Neural-network predictions (not first-principles results)

Mg2Sn5AuB2 [P4/mbm, no. 127] | ML-DFT-r2SCAN | imaginary part of the dielectric constant due to interband transitions at 0.75 eV 69
As7Ga5 [C2/m, no. 12] | ML-DFT-r2SCAN | imaginary part of the dielectric constant due to interband transitions at 0.75 eV 3.52
Mg5Zn4Nb4 [I4/m] | ML-DFT-r2SCAN | imaginary part of the dielectric constant due to interband transitions at 0.75 eV 54
LuZr4S8 [R-3m, no. 166] | ML-DFT-r2SCAN | imaginary part of the dielectric constant due to interband transitions at 0.75 eV 3.77